This document contains no calculations or measurements, only machine-learned estimates of what each named method would give. Some random noise has been added.

Applied to In(101) on B-terminated aluminium diboride-structured MgB2(0001) with 9.5e14 magnesium atoms per square centimetre where the two meet (remark: not checked against measurements), ML-r²SCAN gives the impurity-modified work of separation as 1.2 J m-2.
ML-HSE pair binding energy (neutral defects, > 0 is attractive) for a Si vacancy complexed with a Br-for-O substitution in hafnium silicate (I41/amd): 8.3 eV.
Method: ML-r²SCAN; property: interfacial segregation energy; structure: an interface between NbB and Si(100) containing the Zn_Si substitutional defect (remark: an idealized interface); value: -1.9 eV.
Question: For the W(110)/rock salt-structured NaF(001) interface with a sheet density of 6.0e14 carbon atoms per cm² (remark: not checked against measurements), what is the separation energy per unit area (after relaxation, impurity kept on the side that minimizes the energy) in ML-r²SCAN? Answer: about 0.1 J m-2.
The predicted binding energy of the complex (neutral defects, isolated defects minus complex) for vanadium at an interstitial site neighboring molybdenum at an interstitial site in α-Ge, using ML-HSE, is about 1.54 eV.
